A fitted model's guesses for real and hypothetical materials:

Sn3In9GdSr2K6O26 (P-1, no. 2) by ML-r²SCAN → polaron binding energy for electrons 99 meV
ZnNaCl3 (Pnma, no. 62) by ML-r²SCAN → polaron binding energy for electrons 96 meV
HgLaFrSe3 (Cmcm, no. 63) by ML-r2SCAN+rVV10 and r2SCAN → polaron binding energy for electrons 25 meV
BaCd2V2O8 (R-3, no. 148) by ML-r²SCAN → polaron binding energy for electrons 274 meV
Cs4SnSe4 (P-421c) by ML-r²SCAN → polaron binding energy for electrons 36 meV
Al6Ba4O12S (I-43m, no. 217) by ML-r²SCAN → polaron binding energy for electrons 135 meV
zinc orthotitanate (Imma, no. 74) by ML-r²SCAN → polaron binding energy for electrons 182 meV
YSrFS3 (Cmcm, no. 63) by ML-r²SCAN → polaron binding energy for electrons 86 meV
SnP2Se6 (R3, no. 146) by ML-r²SCAN → polaron binding energy for electrons 9 meV
antifluorite beryllium carbide by ML-r²SCAN → polaron binding energy for electrons 52 meV
Tm2NiS4 (Pnma, no. 62) by ML-r2SCAN+rVV10 and r2SCAN → polaron binding energy for electrons 53 meV
MgSiB2O6 (P-1, no. 2) by ML-r²SCAN → polaron binding energy for electrons 268 meV
SnBaNa2S4 (I-42m, no. 121) by ML-r2SCAN+rVV10 and r2SCAN → polaron binding energy for electrons 58 meV
Al4Sm3Ac9Te18S6 (Cmm2, no. 35) by ML-r²SCAN → polaron binding energy for electrons 32 meV
NbSnSbO7 (I41/a) by ML-r²SCAN → polaron binding energy for electrons 157 meV
Ta3LiO8 (P21/c, no. 14) by ML-r²SCAN → polaron binding energy for electrons 306 meV
C23H34O3 (P1, no. 1) by ML-r²SCAN → polaron binding energy for electrons 207 meV
Hf4Ba5O13 (I4/mmm, no. 139) by ML-r2SCAN+rVV10 and r2SCAN → polaron binding energy for electrons 176 meV
KGaAs2O7 (C2) by ML-r²SCAN → polaron binding energy for electrons 132 meV
LiZnInS3 (Cm) by ML-r2SCAN+rVV10 and r2SCAN → polaron binding energy for electrons 31 meV
GaZnRbF6 (P21/m, no. 11) by ML-r²SCAN → polaron binding energy for electrons 191 meV
Na2PdO2 (Immm) by ML-r²SCAN → polaron binding energy for electrons 112 meV
Ti2Zn3O7 (Imm2, no. 44) by ML-r²SCAN → polaron binding energy for electrons 273 meV
Sc3CuO5 (P3m1, no. 156) by ML-r²SCAN → polaron binding energy for electrons 184 meV